All results below come from a machine-learned surrogate that estimates what the named method would give; none is a calculation or measurement. Some random noise has been added.

For In on a host lattice site at the PdAs2/Si(001) interface (remark: an idealized interface), the segregation energy (negative when the best interface site is more stable than a site inside the semiconductor) at the estimated r2SCAN level of theory is about -1.4 eV.
For reference, the estimated r2SCAN relaxed separation work (lower of the values for leaving the impurity on the film or on the substrate) for Ag(111)/rutile-type OsO2(101) with 9.2e14 B atoms per square centimetre between film and substrate (remark: not checked against measurements) is 1.1 J/m².
The estimated r2SCAN+rVV10 result for the work of separation of a film of Ir(111) on corundum-type Al2O3(01-12) with O at a coverage of 0.13 ML at the interface (remark: this method failed a lab check: a work of adhesion's change between two substrates) is 1.11 J/m2.
Estimated HSE06 puts the binding energy (separated minus paired, all defects neutral) for Bi substituting for Si as a nearest neighbour of one Zr atom in an interstitial position in SiGe (F-43m) at 0.4 eV.
For substitutional In sitting between the Ag3Sb film and the Si(111) surface (remark: an idealized interface), we find the estimated r2SCAN bulk-to-interface transfer energy (dopant energy at the best interface site minus that in the semiconductor) to be -1.76 eV.
For reference, the estimated HSE06 binding energy (energy released when two neutral defects form a neutral pair) for Sr on the Ge sublattice directly beside substitutional Li in Ge is about 2.7 eV.
If estimated HSE06 is used for SiGe (F-43m) containing the Sc interstitial and Na substituting for Si as nearest neighbours, the resulting pair binding energy (energy of the isolated neutral defects minus that of the neutral pair) is 3.4 eV.
At the estimated r2SCAN level, the work of separation for RuAl(110) in contact with ReB2(10-10) (rhenium diboride structure) across an interface containing a sheet density of 3.7e14 C atoms per cm² (remark: not checked against measurements) is 3.80 J/m2.
When F at an interstitial site and one Nb atom in an interstitial position side by side in In0.5Ga0.5As, with In and Ga in alternate (001) planes (the real alloy is mostly random) is treated with estimated HSE06, the neutral complex binding energy is 1.7 eV.
Using estimated r2SCAN, we find that the bulk-to-interface segregation energy for the Sc_i defect where Cd meets Si(111) (remark: an idealized interface) is about -1.9 eV.
Next is the first-neighbour pair formed by substitutional Ni on the Zr site and the Ta-on-Zr substitution in zircon, ZrSiO4, where estimated HSE06 puts the neutral-state binding energy at 5.1 eV.
For reference, the estimated HSE06 association energy (energy released on pairing, with all species neutral) for a defect pair in CdTe with Ge on the Cd sublattice next to the N-on-Te substitution is about 1.81 eV.
For the work of separation (relaxed separated slabs minus the joined interface, per unit area, with the impurity on its preferred side) of an interface holding H at 11.6 atoms per nm² between In(101) and TeO2(101) (paratellurite structure) (remark: this method failed a lab check: a work of adhesion's change between two substrates), estimated r2SCAN+rVV10 yields 0.2 J/m2.
